Estimates from a network trained on simulations for known or invented materials:

Calculations on AuBi2Nb2TaO12 (P6_3/m, no. 176) with ML-DFT-r2SCAN yield an ωLO,max at Γ of 862 cm^-1. Calculations on Zn3Ca2RaAs6O21 (Pmm2, no. 25) with ML-DFT-r2SCAN yield an ωLO,max at Γ of 920 cm^-1. With ML-r²SCAN+rVV10, we obtain for VLiO4 (Imma, no. 74) an ωLO,max at Γ of 1137 cm^-1. Calculations on ordered Mg0.25Zn0.75O (Cm, no. 8) with ML-DFT-r2SCAN yield an ωLO,max at Γ of 626 cm^-1. With ML-r²SCAN+rVV10, we obtain for CaGeTeSe (P3m1, no. 156) an ωLO,max at Γ of 244 cm^-1. With ML-r²SCAN+U, we obtain for UBi2HRhO8 (P-42m, no. 111) an ωLO,max at Γ of 2781 cm^-1. Calculations on K2MnF6 (Fm-3m) with ML-r²SCAN+U yield an ωLO,max at Γ of 677 cm^-1. With ML-DFT-r2SCAN, we obtain for PbFe(SeO3)2 (Pnma) an ωLO,max at Γ of 818 cm^-1.